Machine-learning estimates for possibly hypothetical materials (not first-principles results)

Al5Cu4Ru (P4/mmm) by ML-r2SCAN -> interband imaginary permittivity ε″ at 2 eV 23.9
SiPd8 (I4/mmm) by ML-r2SCAN -> interband imaginary permittivity ε″ at 2 eV 18.6
Ca2Au2Al3 (C2/m) by ML-r2SCAN -> interband imaginary permittivity ε″ at 2 eV 16.2
hexagonal YCa₃Zn₂ (P6₃/mmc) by ML-r2SCAN -> interband imaginary permittivity ε″ at 2 eV 9.4
tetragonal Ta₅Cr₄Ti (P4/mmm) by ML-r2SCAN -> interband imaginary permittivity ε″ at 2 eV 21.1
orthorhombic Ba₃Al₂BiSi (Imm2) by ML-r2SCAN -> interband imaginary permittivity ε″ at 2 eV 11.9
monoclinic Ba₄Al₃₀Pd₃Ru (C2/m) by ML-r2SCAN -> interband imaginary permittivity ε″ at 2 eV 28.2
hexagonal Zr₃CoGa₃Sn₂ (P6̄2m) by ML-r2SCAN -> interband imaginary permittivity ε″ at 2 eV 22.4
rhombohedral LuNi₂B₂ (R3m) by ML-r2SCAN -> interband imaginary permittivity ε″ at 2 eV 16.9
orthorhombic La₂Pd₃Al₂ (Cmcm) by ML-r2SCAN -> interband imaginary permittivity ε″ at 2 eV 15.7
monoclinic In₆AlSn₂ (C2/m) by ML-r2SCAN -> interband imaginary permittivity ε″ at 2 eV 21.2
tetragonal Ca₂TiN (P4/nmm) by ML-r2SCAN+rVV10 -> interband imaginary permittivity ε″ at 2 eV 6.27
hexagonal In₂TiNbSe₄ (P6̄m2) by ML-r2SCAN -> interband imaginary permittivity ε″ at 2 eV 10.9
orthorhombic Ni₃Ag (Cmmm) by ML-r2SCAN -> interband imaginary permittivity ε″ at 2 eV 15.5
Pr6TiNiSn7Au7 (R3) by ML-r2SCAN -> interband imaginary permittivity ε″ at 2 eV 21.9
trigonal YZrNi₈Ti₂ (P3) by ML-r2SCAN -> interband imaginary permittivity ε″ at 2 eV 26.1
tetragonal NdCu₂Ge₂ (P4/nmm) by ML-r2SCAN -> interband imaginary permittivity ε″ at 2 eV 18.9
orthorhombic CeCo₂Ga (Pmma) by ML-r2SCAN -> interband imaginary permittivity ε″ at 2 eV 21.8
orthorhombic CaRh₆In₅ (Cmmm) by ML-r2SCAN -> interband imaginary permittivity ε″ at 2 eV 18.5
Y6Bi3VSe2 (C2/m) by ML-r2SCAN+rVV10 -> interband imaginary permittivity ε″ at 2 eV 10.5
hexagonal Nb₅Ru₆Cu (P6₃/mmc) by ML-r2SCAN -> interband imaginary permittivity ε″ at 2 eV 38.3
La9Y3AlSn12Ge8Pd3 (P4/mmm) by ML-r2SCAN -> interband imaginary permittivity ε″ at 2 eV 19.5
tetragonal PdCo₂Ru (P4/mmm) by ML-r2SCAN -> interband imaginary permittivity ε″ at 2 eV 28.3
tetragonal MgTa₃Ti₉ZnGe₃Pd₃ (I4/mcm) by ML-r2SCAN -> interband imaginary permittivity ε″ at 2 eV 22.2
monoclinic Tm₂Cr₂C₃ (C2/m) by ML-r2SCAN -> interband imaginary permittivity ε″ at 2 eV 15.9
tetragonal TaRuPt₂ (P4/mmm) by ML-r2SCAN -> interband imaginary permittivity ε″ at 2 eV 36.6
triclinic Sc₄Bi₃Zn (P1) by ML-r2SCAN -> interband imaginary permittivity ε″ at 2 eV 16.3
CaLaAuIn (F-43m) by ML-r2SCAN -> interband imaginary permittivity ε″ at 2 eV 18.2
SrRu2Ga (P63/mmc) by ML-r2SCAN -> interband imaginary permittivity ε″ at 2 eV 15.6
orthorhombic Zr₂Sc₅TiIn₆Ir (Ama2) by ML-r2SCAN -> interband imaginary permittivity ε″ at 2 eV 19.3
Zr3Sc7Ti3Al6Ru5 (F-43m) by ML-r2SCAN -> interband imaginary permittivity ε″ at 2 eV 23.1
tetragonal Hf₄ZnSn (I422) by ML-r2SCAN -> interband imaginary permittivity ε″ at 2 eV 14.9